README: all listed values are machine-learned estimates of what the stated method would give and should not be cited as calculations or measurements. Some random noise has been added.

Estimated relaxed separation work for the Pt(001)/In$_{2}$O$_{3}$(0001) (corundum structure) interface after the addition of S at a dose of 1.2e15 cm^-2 (remark: this method failed a lab check: a work of adhesion's change between two substrates) (ML-estimated r2SCAN+rVV10): about 0.6 J/m².
For As on La's site next to interstitial O in rhombohedral LaAlO3 (R-3c), the binding energy Eb (energy cost of separating the pair) for neutral pair from neutral constituents expected from ML-estimated HSE06 is about 3.8 eV.
Within the ML-estimated r2SCAN approximation, the interface segregation energy (lowest-energy interface site minus semiconductor bulk site) for C at a site normally held by Si at the interface of Pt$_{2}$Ge on Si(111) (remark: an idealized interface) takes the value about 0.06 eV.
As for In(101) deposited over 0.57 ML of C on V-terminated VB$_{2}$(0001) (aluminium diboride type) (remark: this method has passed no lab check, and failed one on pairs that react), the work of separation (relaxed separated slabs minus the joined interface, per unit area, with the impurity on its preferred side) with ML-estimated r2SCAN+rVV10 comes out at about 2.2 J/m².
Here the association energy (energy released on pairing) for neutral defects for Agᵢ-Se_{Si} in Si (elemental silicon) is given by ML-estimated HSE06 as about 0.35 eV.
For Ti_i-Si_O in IGZO (P2/m, alloy with ordered site occupancy), the association energy (neutral pair from neutral constituents, energy cost of separating the pair) at the ML-estimated HSE06 level of theory is 2.3 eV.
